# Learned estimates of DFT results for known or invented materials (not simulated directly)

Calculations on AgSbTeSe (110) [P4/mmm, tetragonal] with ML-r2SCAN+rVV10 yield a surface energy of 0.4 J/m2.
Calculations on CaTaNF4 [C2/c, monoclinic] with ML-r2SCAN+U yield an electron effective mass of 3 m_e.
With ML-DFT (PBEsol), we obtain for HfZrSi4 [F-43m] a shear modulus of 92 GPa.
With ML-HSE06+D3, we obtain for Na3Ag5IrBr14 [Pm, monoclinic] a formation energy of -0.7 eV/atom.
Calculations on the interface between Pb(111) and rock salt-structured BaO(001) with ML-r2SCAN+rVV10 with HSE06 band edges yield an electron barrier of 1.4 eV.
Calculations on Th2Fe18Ge6B11 [C2/m, monoclinic] with ML-DFT (PBEsol) yield a bulk modulus of 230 GPa.
With ML-r2SCAN+rVV10, we obtain for Imma Ca3GeO(121) on Fm-3m BaO(100), fit 2 (remark: this method failed a lab check) a work of separation of 0.8 J/m².
With ML-DFT (r2SCAN), we obtain for Na3ThF7 [Cm, monoclinic] (for T = 300 K) an isotopically pure lattice thermal conductivity of 1.1 W/(m K).
With ML-DFT (r2SCAN), we obtain for ZrFeGa6 [P4/mmm] a plasma frequency of 3.8 eV.
Calculations on BaSrZnWO6 (110) [F-43m, cubic] with ML-RPBE yield an adsorption energy of O by RPBE of 1.9 eV.
Calculations on Cu2As on diamond(001) with ML-DFT (r2SCAN) yield an interface energy of 3.9 J/m².
Calculations on Rb2RaTiSe4 (001) [I-42m, tetragonal] with ML-r2SCAN+rVV10 yield an ionization potential of 4.3 eV.
With ML-r2SCAN+D3, we obtain for melt-quenched amorphous Ge24As17S59 (remark: a learned potential made the glass) an estimated gap without tail states of 2.2 eV.
Calculations on P3112 V6C5(0001) on Pnma Bi2S3(100) with ML-r2SCAN+rVV10 (remark: this method failed a lab check) yield a work of separation of 2.4 J/m².
With ML-DFT (r2SCAN), we obtain for Ca4TiO6 [R-3c, rhombohedral] an electron effective mass of 3 m_e.
With ML-DFT (r2SCAN), we obtain for Pb2Lu2Se5 (010) [Cmc2_1, orthorhombic] a surface energy of 0.3 J/m2.
Calculations on an In0.25Al0.75As/AlAs0.6875P0.3125 heterostructure, strained to GaAs (110) with ML-HSE06+SOC (remark: this method failed a lab check) yield a hole barrier from the first layer into the second of 0.4 eV.
With ML-HSE06+SOC, we obtain for an In0.5625Al0.4375As0.375P0.625/MgS heterostructure, strained to GaAs (001) (remark: this method failed a lab check) a hole barrier from the first layer into the second of 2.3 eV.
Calculations on interstitial Pt in InGaSb2 [P-4m2] with an ML model of the study of a defect (r2SCAN+rVV10, against HSE06's band edges) (remark: further charges may be stable) yield a defect's formation energy in mid-gap, under the growth that favours it of 1.9 eV.
Calculations on a neutral Hf vacancy in Hf3AlO [Cmcm] (Hf-rich) with ML-DFT (r2SCAN) yield a formation energy of 2.7 eV.
With ML-r2SCAN on a learned potential's paths, we obtain for Ge diffusing interstitially in CuGe2 [Fm-3m, cubic] (path: the easiest) a migration barrier of 0.1 eV.
Calculations on ScTi9N12 (10-1) [C2/m, monoclinic] with ML-DFT (r2SCAN) yield a work function of 3.5 eV.
Calculations on La2Ru2Ga [Cmce, orthorhombic] with ML-DFT (r2SCAN) yield a formation energy of -0.4 eV/atom.
With ML-r2SCAN with HSE06 band edges, we obtain for F replacing Te in HfGeTe4 [Cmc2_1, orthorhombic] (at the defect's most favorable μ limit) (remark: further charges may be stable) a formation energy with Fermi level in mid gap of 1.5 eV.